Machine-learning estimates, not calculations

- P2_13 CoSi(100) on top of I4/mcm Ta2B(211): ML-estimated r²SCAN+rVV10 work per unit area to separate the interface into two free surfaces 4.5 J m⁻²
- Pm-3n Mo3Si(100) on top of R-3m MgCN2(01-12): ML-estimated r²SCAN+rVV10 (remark: this method failed a lab check: work of separation) work per unit area to separate the interface into two free surfaces 1.16 J m⁻²